Formula  Symmetry  System  Theory  Remark  Result
413 MAX phase AlTi4N3(0001)/rock-salt NiO(100) stack  -  -  ML-r²SCAN+rVV10 with HSE06 band edges  this method failed a lab check  n-type SBH 2.20 eV
Fm-3m LiF(100) on I-4 Cu2ZnSnS4(001)  -  -  ML-r²SCAN+rVV10 with HSE06 band edges  -  hole barrier from LiF into Cu2ZnSnS4 -4.91 eV
Gd4Co3Si4Ir  P-43m, cubic  -  ML-r²SCAN, quasi-harmonic to first order  -  average linear CTE at 300 K (r2SCAN) 9.7 ×10⁻⁶ K⁻¹
In4ClF3  R3, rhombohedral  interstitial hydrogen atom (H(i)), in the growth that favours it most  ML-r²SCAN with HSE06 band edges  further charges may be stable  midgap formation energy 1.18 eV
Cu3Au(111) bonded to Y2Si2O7(110)  -  -  ML-r²SCAN+rVV10  this method failed a lab check  separation work 0.85 J m-2
AgMg3GaSe5 (silver magnesium gallium selenide)  P1, triclinic  -  ML-HSE06  -  predicted energy gap 2.62 eV
Y2IrAlH12 (yttrium iridium aluminum hydride)  I-42d, tetragonal  -  ML-r2SCAN  -  predicted energy gap 3.14 eV
MnGaAlTe4  P-1  -  ML-r²SCAN+rVV10  -  hole effective mass 0.89 m₀
ScNi4B (scandium nickel boride)  P6/mmm, hexagonal  (10-10) facet  ML-r2SCAN  -  work function 4.30 eV
RuNi2GaNb11Mg3  I4mm, tetragonal  -  ML-r2SCAN  without LO-TO splitting  highest Γ-point phonon frequency 309 cm⁻¹
Co2NiLa  P4mm  (110) surface  an ML model of the study of adsorption in HSE06+D4 (starting from r²SCAN's structures)  -  adsorption energy ΔE_H calculated with HSE06+D4 -0.91 eV
BaPb2Sb4 (barium lead antimonide)  Pnma, orthorhombic  (001) facet  ML-r2SCAN  -  E_vac − E_VBM 3.72 eV
CuNiCr2O8 (copper nickel chromium oxide)  P-1, triclinic  -  ML-HSE06  -  predicted energy gap 2.65 eV
ZnSe0.5625S0.4375/AlP interface grown on In0.125Ga0.875As(001)  -  -  ML-HSE06+SOC  this method failed a lab check  electron barrier from ZnS0.4375Se0.5625 into AlP -0.31 eV
fcc Al(110)/tetragonal K2MgH4(001) stack  -  -  ML-r²SCAN+rVV10 with HSE06 band edges  this method failed a lab check  n-type SBH 1.67 eV
amorphous silicon boron sodium oxide (Si0.55B0.3Na0.15O1.625)  -  -  ML-r²SCAN+rVV10  a learned potential made the glass  Young's modulus of elasticity 46.0 GPa